Values estimated by a neural network (not calculations)

ML-r2SCAN+rVV10 with HSE06 band edges gives 1L ZrSe3 supported on Sn(101) (remark: this method failed a lab check) an electron barrier of 0.37 eV.
ML-r2SCAN+rVV10 with HSE06 band edges gives 1L phosphorene supported on NiTe2 (remark: this method failed a lab check) an electron barrier of 0.72 eV.
ML-r2SCAN+rVV10 with HSE06 band edges gives 1L SnO supported on Mo(100) (remark: this method failed a lab check) an electron barrier of 2.01 eV.
ML-r2SCAN+rVV10 with HSE06 band edges gives 1L GaTe supported on ZrC(100) (remark: this method failed a lab check) an electron barrier of 0.49 eV.
ML-r2SCAN+rVV10 with HSE06 band edges predicts that monolayer PtS2 on CoSi2(110) (remark: this method failed a lab check) has an electron barrier of 1.10 eV.
ML-r2SCAN+rVV10 with HSE06 band edges predicts that 1L Bi2Te3 supported on Ti(0001) (remark: this method failed a lab check) has an electron barrier of -0.61 eV.
ML-r2SCAN+rVV10 with HSE06 band edges gives monolayer ZrS3 on ZrTe2 (remark: this method failed a lab check) an electron barrier of 0.36 eV.
ML-r2SCAN+rVV10 with HSE06 band edges predicts that 1L HfS2 supported on Fe(100) (remark: this method failed a lab check) has an electron barrier of 0.37 eV.
ML-r2SCAN+rVV10 with HSE06 band edges gives 1L GeSe supported on Sb(0001) (remark: this method failed a lab check) an electron barrier of 1.05 eV.
ML-r2SCAN+rVV10 with HSE06 band edges gives 1L ZrNCl supported on Sn(101) (remark: this method failed a lab check) an electron barrier of 0.18 eV.
ML-r2SCAN+rVV10 with HSE06 band edges predicts that 1L PdS2 supported on TiN(100) (remark: this method failed a lab check) has an electron barrier of 0.55 eV.
ML-r2SCAN+rVV10 with HSE06 band edges gives monolayer WSe2 on PtTe (remark: this method failed a lab check) an electron barrier of 1.25 eV.
ML-r2SCAN+rVV10 with HSE06 band edges predicts that 1L WS2 supported on Cd(10-10) (remark: this method failed a lab check) has an electron barrier of 0.49 eV.
ML-r2SCAN+rVV10 with HSE06 band edges gives 1L PdSe2 supported on TiN(100) (remark: this method failed a lab check) an electron barrier of 0.66 eV.
ML-r2SCAN+rVV10 with HSE06 band edges predicts that 1L arsenene supported on VTe2 (remark: this method failed a lab check) has an electron barrier of 1.19 eV.
ML-r2SCAN+rVV10 with HSE06 band edges predicts that monolayer MoS2 on VN(100) (remark: this method failed a lab check) has an electron barrier of 0.22 eV.
ML-r2SCAN+rVV10 with HSE06 band edges predicts that monolayer HfS2 on Os(0001) (remark: this method failed a lab check) has an electron barrier of 0.44 eV.
ML-r2SCAN+rVV10 with HSE06 band edges gives 1L WS2 supported on TaC(100) (remark: this method failed a lab check) an electron barrier of 0.22 eV.
ML-r2SCAN+rVV10 with HSE06 band edges gives 1L GeSe supported on VN(100) (remark: this method failed a lab check) an electron barrier of 0.42 eV.
ML-r2SCAN+rVV10 with HSE06 band edges gives 1L GaS supported on NiSi2(111) (remark: this method failed a lab check) an electron barrier of 0.97 eV.
ML-r2SCAN+rVV10 with HSE06 band edges predicts that 1L MoS2 supported on Rh(100) (remark: this method failed a lab check) has an electron barrier of 0.89 eV.
ML-r2SCAN+rVV10 with HSE06 band edges predicts that 1L SnS2 supported on AuAl2(111) (remark: this method failed a lab check) has an electron barrier of 0.35 eV.
ML-r2SCAN+rVV10 with HSE06 band edges predicts that monolayer BiOCl on Ga(010) (remark: this method failed a lab check) has an electron barrier of -0.19 eV.
ML-r2SCAN+rVV10 with HSE06 band edges gives 1L GaTe supported on Ni(110) (remark: this method failed a lab check) an electron barrier of 0.71 eV.